Calculated results with some random noise added

Compound  Space group  System  Functional  Remark  Result
baddeleyite (ZrO$_2$)  -  complex formed by substitutional silicon on the zirconium site and substitutional titanium on the zirconium site (Si$_\text{Zr}$–Ti$_\text{Zr}$)  approximate HSE06  some electrons of Si_Zr–Ti_Zr(-2) may be the host's own; some electrons of Si_Zr–Ti_Zr(-3) may be the host's own  (2−/3−) thermodynamic transition level above the valence band edge 4.59 eV
monoclinic HfO2  P21/c  F on O's site next to Y on Hf's site  approximate HSE06  at or just beyond a band edge in HSE06  (−/2−) thermodynamic transition level above the valence band edge 5.82 eV
ZnTe  F-43m  Al on Zn's site next to N on Te's site  approximate HSE06  at or just beyond a band edge in HSE06  (0/−) thermodynamic transition level above the valence band edge 2.46 eV
HfZrO4  Pc  C on O's site next to C on O's site, an ordered alloy  approximate HSE06  a level of C_O–C_O may be missing  (2+/0) thermodynamic transition level above the valence band edge 3.6 eV
GaN  -  complex formed by substitutional beryllium on the gallium site and a nitrogen vacancy (Be$_\text{Ga}$–V$_\text{N}$)  approximate HSE06  -  (2+/0) thermodynamic transition level above the valence band edge 1.15 eV
InGaZnO$_4$  P2/m  complex formed by substitutional magnesium on the zinc site and an indium vacancy (Mg$_\text{Zn}$–V$_\text{In}$), an ordered alloy  approximate HSE06  the host may rearrange around Mg_Zn–v_In(0); Mg_Zn–v_In(-2) can rearrange into a lower defect; Mg_Zn–v_In can rearrange into a lower defect  (0/2−) thermodynamic transition level above the valence band edge 0.99 eV
zinc-blende CdTe  F-43m  Cl on Te's site next to a vacancy of Cd  approximate HSE06  -  (+/−) thermodynamic transition level above the valence band edge 0.37 eV
AlN  -  complex formed by substitutional calcium on the aluminum site and substitutional silicon on the aluminum site (Ca$_\text{Al}$–Si$_\text{Al}$)  approximate HSE06  -  (+/0) thermodynamic transition level above the valence band edge 0.96 eV
θ-Al$_2$O$_3$  C2/m  complex formed by substitutional hafnium on the aluminum site and substitutional magnesium on the aluminum site (Hf$_\text{Al}$–Mg$_\text{Al}$)  approximate HSE06  -  (−/2−) thermodynamic transition level above the valence band edge 6.07 eV
bixbyite In$_2$O$_3$  Ia$\bar{3}$  complex formed by substitutional carbon on the oxygen site and substitutional gallium on the indium site (C$_\text{O}$–Ga$_\text{In}$)  approximate HSE06  C_O–Ga_In(+6) may not be converged  (6+/4+) thermodynamic transition level above the valence band edge 1.66 eV
cubic Y$_2$O$_3$  -  complex formed by substitutional fluorine on the oxygen site and substitutional nitrogen on the oxygen site (F$_\text{O}$–N$_\text{O}$)  approximate HSE06  -  (0/2−) thermodynamic transition level above the valence band edge 5.37 eV
zinc-blende Si$_{0.5}$Ge$_{0.5}$  -  complex formed by substitutional boron on the germanium site and a silicon vacancy (B$_\text{Ge}$–V$_\text{Si}$), an ordered alloy  approximate HSE06  at or just beyond a band edge in HSE06  (2−/3−) thermodynamic transition level above the valence band edge 1.43 eV